* Cs4Ac3In2BiS11(01-12) in R-3m: ML-DFT-r2SCAN ionization energy 4.60 eV
* AlZn2FeN2O2F12 in P-1, (120) surface: ML-DFT-r2SCAN ionization energy 7.74 eV
* YFe2Se4 in P42/m, (110) surface: ML-r2SCAN+rVV10 ionization energy 5.17 eV
* CaHfO3(111) in P4/mbm: ML-DFT-r2SCAN ionization energy 5.97 eV
* CoIn2Te4 in Cm, (010) surface: ML-DFT-r2SCAN ionization energy 5.07 eV
* K3Y2SbTe6(111) in C2/m: ML-r2SCAN+rVV10 ionization energy 4.53 eV
* CsMoHP2O9(011) in P21/c: ML-DFT-r2SCAN ionization energy 7.11 eV
* PbPr4O8(20-1) in C2/m: ML-DFT-r2SCAN (remark: 4f levels left out) ionization energy 5.93 eV
* CoSnNbO6(10-11) in P-31c: ML-DFT-r2SCAN ionization energy 6.77 eV
* K2CaThTe4 in P2/m, (11-1) surface: ML-r2SCAN+rVV10 ionization energy 4.72 eV
* K3TlTiO2F4(100) in P-4: ML-r2SCAN+rVV10 ionization energy 4.49 eV
* LiGeSeS(111) in P1: ML-DFT-r2SCAN ionization energy 5.58 eV
* CsSrCaH3S(001) in P4/nmm: ML-DFT-r2SCAN ionization energy 3.40 eV
* ScAgTa2O7(100) in P4122: ML-DFT-r2SCAN ionization energy 6.07 eV
* In2Sn2O7(110) in C2/m: ML-r2SCAN+rVV10 ionization energy 7.44 eV
* ordered CsGaTe0.5S1.5(010) in Cm: ML-DFT-r2SCAN ionization energy 4.72 eV
* S3O4(110) in Pbam: ML-DFT-r2SCAN ionization energy 6.84 eV
* Mg4Sb2O(101) in I4/mmm: ML-DFT-r2SCAN ionization energy 3.87 eV
* Sr2YMnO5(100) in P-42m: ML-DFT-r2SCAN ionization energy 3.58 eV
* BiMgO(PO4) in P21/c, (101) surface plane: ML-DFT-r2SCAN ionization energy 6.61 eV
* olivine-type NaErGeO4(010): ML-DFT-r2SCAN (remark: 4f levels left out) ionization energy 5.88 eV
* AgZn2WO6(100) in C2/m: ML-DFT-r2SCAN ionization energy 6.32 eV
* HfInBMo2O11(0001) in P63/mmc: ML-r2SCAN+U ionization energy 8.69 eV
* LuZrTaAlN7(010) in P-1: ML-DFT-r2SCAN ionization energy 4.85 eV